This document contains no calculations or measurements, only machine-learned estimates of what each named method would give. Some random noise has been added.

In the ML-r2SCAN+rVV10 description of the TiAl(101)/baddeleyite-type HfO2(-111) boundary decorated with S at a dose of 1.4e15 cm^-2 (remark: this method failed a lab check: a work of adhesion's change between two substrates), the interfacial work of separation (both surfaces relaxed, impurity retained by the one that binds it more strongly) is 0.3 J/m².
We consider a complex of the Ni interstitial and the C_i defect at nearest-neighbour separation in Si (Fd-3m), for which the ML-HSE06 neutral-pair binding energy is 1.1 eV.
With exchange and correlation described by ML-r2SCAN, the work of separation (relaxed, with the impurity staying on whichever surface gives the lower energy) for the Au(001)/CrB-type VB(111) junction incorporating an amount of B equivalent to 2/3 ML (remark: not checked against measurements) is 2.3 J/m2.
Method: ML-r2SCAN; property: dopant segregation energy; structure: substitutional N on the Si site at the boundary between Si(111) and a film of Ta5Si3 (relaxed from COD 1528331) (remark: an idealized interface); value: -2.72 eV.
ML-r2SCAN predicts the segregation energy (dopant energy at the best interface site minus that inside the semiconductor) for P substituting for Si sitting between the Os film and the SiGe(001) surface (remark: an idealized interface) to be -0.9 eV.
Result for the Nb-on-In substitution as a nearest neighbour of Na at an interstitial site in zinc-blende InP, ML-HSE06 level, pairing energy (isolated neutral defects minus neutral pair, positive if bound): -0.1 eV.
The short answer is that the ML-HSE06 total vacancy-dopant binding energy for a vacancy whose nearest neighbours include one C and one Al in Ge (remark: all defects neutral) is 0.8 eV.
Entry for the Yb3Ge5/Si(111) interface with an interstitial Ti atom (remark: an idealized interface): ML-r2SCAN dopant segregation energy = about -0.9 eV.
For a layer of W(110) on a substrate of PtSi(111) (MnP structure) with O at 0.17 monolayer coverage sandwiched between them (remark: this method has passed no lab check, and failed one on pairs that react), ML-r2SCAN+rVV10 gives the relaxed work of separation as 3.4 J/m2.
If ML-HSE06 is used for a vacancy decorated with two Si and one In on adjacent substitutional sites in germanium, the resulting full dissociation energy (cost of separating the cluster into a vacancy and individual dopants, all neutral) is 1.7 eV.
The binding energy (drop in energy from two distant neutral defects to one neutral pair) for one C atom in place of a host O atom in the first coordination shell of the Sc-on-Ce substitution in CeO2 (Fm-3m), according to ML-HSE06, is -0.15 eV.
Q: What is the ML-r2SCAN energy of segregation (dopant at the optimal interface site minus dopant in the semiconductor) for the Y/Si(110) heterointerface hosting one Zn atom in an interstitial position (remark: an idealized interface)? A: about -3.0 eV.
ML-r2SCAN puts the dopant segregation energy (positive if the dopant prefers the semiconductor interior to every interface site) for the C_i defect in the interfacial region of CuS2 (relaxed from COD 9000742)/Si(001) (remark: an idealized interface) at -0.8 eV.
The ML-r2SCAN+rVV10 value of the work of separation for Rh(001) on tetragonal zirconia-type HfO2(001) with N impurities at 6.3e14 cm⁻² between them (remark: this method failed a lab check: a work of adhesion's change between two substrates) is 1.0 J/m2.
Note on substitutional Al and the Se_Ge substitutional defect on neighbouring sites in Ge (Fd-3m): binding energy (drop in energy from two distant neutral defects to one neutral pair) with ML-HSE06 is 1.57 eV.
Based on ML-HSE06, the pair binding strength (energy by which the neutral pair lies below its separate neutral constituents) for an interstitial Ta atom and Y on the Si sublattice on neighbouring sites in Si (Fd-3m) is estimated at about 1.93 eV.
Question: For the Au_i defect at an interface site in the HfSi/SiGe(110) stack (remark: an idealized interface), what is the interface segregation energy in ML-r2SCAN? Answer: -2.62 eV.
